1. YPt3/Cd2SeTe(001) Schottky junction: ML-DFT (r2SCAN) energy per unit interface area 0.31 J/m^2
2. IrSn2/ZnTe(110) Schottky junction: ML-DFT (r2SCAN) energy per unit interface area 0.93 J/m^2
3. ReO3/ZnTe(001) Schottky junction: ML-DFT (r2SCAN) energy per unit interface area -0.59 J/m^2
4. RuB2/CdSe(0001) Schottky junction: ML-DFT (r2SCAN) energy per unit interface area 1.52 J/m^2
5. Er5Si3/ZnS(110) Schottky junction: ML-DFT (r2SCAN) energy per unit interface area -1.59 J/m^2
6. Ta2B/Ga2AsSb(001) Schottky junction: ML-DFT (r2SCAN) energy per unit interface area 1.30 J/m^2
7. TaRu/3C-SiC(001) Schottky junction: ML-DFT (r2SCAN) energy per unit interface area 1.04 J/m^2
8. Ti2AlN/AlN(0001) Schottky junction: ML-DFT (r2SCAN) energy per unit interface area -0.46 J/m^2
9. TiB on Ga2AsP(001): ML-DFT (r2SCAN) energy per unit interface area 0.98 J/m^2
10. Fe3Sn on GaN(0001): ML-DFT (r2SCAN) energy per unit interface area 2.28 J/m^2
11. YAu on InGaP2(001): ML-DFT (r2SCAN) energy per unit interface area -0.73 J/m^2
12. Gd3Si5/CdTe(110) Schottky junction: ML-DFT (r2SCAN) energy per unit interface area -0.07 J/m^2
13. Mg3La/AlAs(001) Schottky junction: ML-DFT (r2SCAN) energy per unit interface area -0.56 J/m^2
14. NiSb2/GaP(001) Schottky junction: ML-DFT (r2SCAN) energy per unit interface area 0.91 J/m^2
15. Sc5Sn3/Ge(111) Schottky junction: ML-DFT (r2SCAN) energy per unit interface area -0.30 J/m^2
16. PdAs2 on Si(110), with segregated Ca: ML-DFT (r2SCAN) energy per unit interface area 0.28 J/m^2
17. Zr5Si3/4H-SiC(0001) Schottky junction: ML-DFT (r2SCAN) energy per unit interface area 1.84 J/m^2
18. Ti3Pd5/InAs(001) Schottky junction: ML-DFT (r2SCAN) energy per unit interface area 0.33 J/m^2
19. Ti2Ga on 6H-SiC(000-1): ML-DFT (r2SCAN) energy per unit interface area 1.12 J/m^2
20. Zn on O-terminated diamond(110): ML-DFT (r2SCAN) energy per unit interface area 0.53 J/m^2
21. HfN/GaAs(110) Schottky junction: ML-DFT (r2SCAN) energy per unit interface area 1.32 J/m^2
22. Gd/6H-SiC(0001) Schottky junction: ML-DFT (r2SCAN) energy per unit interface area 0.62 J/m^2
23. Cr3Ga/Ga2AsSb(110) Schottky junction: ML-DFT (r2SCAN) energy per unit interface area 1.56 J/m^2
24. TiGe2/ZnO(0001) Schottky junction: ML-DFT (r2SCAN) energy per unit interface area -1.45 J/m^2